ML estimates

Within ML-r2SCAN+rVV10, amorphous Al71Ta29 oxynitride with 13% N (remark: a learned potential made the glass) is found to have a density of 5.2 g/cm³.
Within ML-r2SCAN+rVV10, aluminum silicon calcium oxide glass (Si/(Al+Si+Ca) = 0.29, Ca/(Al+Si+Ca) = 0.05) (remark: a learned potential made the glass) is found to have a density of 2.9 g/cm³.
Within ML-r2SCAN+rVV10, Y-Al-O glass (cation ratio Y:Al = 90:10) (remark: a learned potential made the glass) is found to have a density of 5.0 g/cm³.
Within ML-r2SCAN+rVV10, amorphous Sb39Ag7Se54 (remark: a learned potential made the glass) is found to have a density of 5.5 g/cm³.
bismuth silicon titanium oxide glass (Si/(Bi+Si+Ti) = 0.24, Ti/(Bi+Si+Ti) = 0.1) was studied in ML-r2SCAN+rVV10 (remark: a learned potential made the glass), where its density equals 7.0 g/cm³.
lanthanum zirconium aluminum silicon oxide glass (Zr/(La+Zr+Al+Si) = 0.3, Al/(La+Zr+Al+Si) = 0.11, Si/(La+Zr+Al+Si) = 0.11) was studied in ML-r2SCAN+rVV10 (remark: a learned potential made the glass), where its density equals 5.4 g/cm³.
Within ML-r2SCAN+rVV10, yttrium lutetium lanthanum oxide glass (Y0.71Lu0.15La0.14O1.5) (remark: a learned potential made the glass) is found to have a density of 5.8 g/cm³.
Ag–Ge–Sb–Te glass (23 at.% Ag, 18 at.% Ge, 41 at.% Sb and 18 at.% Te) was studied in ML-r2SCAN+rVV10 (remark: a learned potential made the glass), where its density equals 6.7 g/cm³.